Task: estimate the ML-HSE06 result for TiPd₃O₈ (#166).
Answer: reflectivity below the band gap 0.201

Q: What does ML-r2SCAN give for Ba6Hf2Al12Ni33Ag9 (P-4m2)?
A: The Debye velocity is 2.39 km s⁻¹.

Task: estimate the ML-r2SCAN+U result for Cr₉O₁₄ (#155).
Answer: vibrational Helmholtz energy A_vib at 200 K 72.9 meV atom⁻¹

Q: What does ML-HSE06 give for KScGeSe₃ (#14)?
A: The estimated SOC-corrected band gap is 1.69 eV.

Task: estimate the ML-r2SCAN result for CaZn5Ni2 (I4/mmm).
Answer: λ_dip (reflectance) 510 nm

Task: estimate the ML-r2SCAN+rVV10 result for Ba₃SnO (#221).
Answer: interband contribution to ε2 at 1.25 eV 10.3

Q: What does ML-r2SCAN+U give for Ba₂CeReO₆ (#225)?
A: The largest local moment is 1.34 μ_B.

Task: estimate the ML-r2SCAN shifted to the HSE06 gap result for Al₆Fe₄NiO₁₆ (#15).
Answer: estimated excess of the optical onset over the energy gap 0.143 eV

Q: What does ML-r2SCAN+rVV10 give for RaSr₃Te₄ (#64) (temperature: 300 K)?
A: The thermal diffusivity α (lattice only) is 3.82 mm²/s.

Task: estimate the ML-r2SCAN with HSE06 band edges result for Nb_Hf in CaBi₂HfO₆ (#146) (growth conditions most conducive to defect formation) (remark: further charges may be stable).
Answer: formation energy in the 0 charge state with the Fermi level at the valence band maximum 1.78 eV

Q: What does ML-r2SCAN give for GdSi₂B₂C (#139)?
A: The R at λ = 550 nm is 44.3 %.

Task: estimate the ML-DD-RSH-CAM result for Brᵢ in KCdBr₃ (#194) (remark: further charges may be stable).
Answer: donor level (0/+) below Ec 3.17 eV